Estimated by a model fitted to DFT

monoclinic Ni3Sn4(20-1)/hexagonal TaSi2(10-11) junction
functional: ML-r2SCAN+rVV10
W_sep: 2.62 J m⁻²

Pm-3m FeCo(110) on Pmn21 Cu3PSe4(110)
functional: ML-r2SCAN+rVV10
remark: this method failed a lab check: work of separation
W_sep: 2.02 J m⁻²